{"compound": "NaBi3", "space_group": "P4/mmm, No. 123", "method": "ML-r²SCAN+rVV10", "average linear thermal expansion coefficient at 300 K [10⁻⁶/K]": 25}
{"compound": "Ni3Sn4(001) on a bcc tungsten(111) substrate, fit 3", "method": "ML-r²SCAN+rVV10", "remark": "this method failed a lab check", "ideal work of separation (W_sep) [J/m²]": 3.7}